{"compound": "AlIr2", "space_group": "Cm", "system": "(010) surface", "method": "an ML model of the study of adsorption in HSE06 (starting from r2SCAN+rVV10's structures)", "adsorption energy E_ads of S at the HSE06 level [eV]": -2.25}
{"compound": "cubic Pt₄Ge₃Pd", "space_group": "Im3̄m", "system": "(1 1 0) surface plane", "method": "ML-RPBE", "RPBE adsorption energy of H [eV]": -0.19}
{"compound": "V₃Ni/a-Al₂O₃, with 2 interfacial O atoms per nm²", "method": "ML-r2SCAN meta-GGA", "remark": "a learned potential made the glass; this method failed a lab check", "Φm,eff [eV]": 4.06}
{"compound": "orthorhombic MgNi₃N₈O₂₄", "space_group": "Fmm2", "system": "absolute temperature 300 K", "method": "ML-r2SCAN+rVV10", "isotopically pure lattice thermal conductivity [W/mK]": 1.24}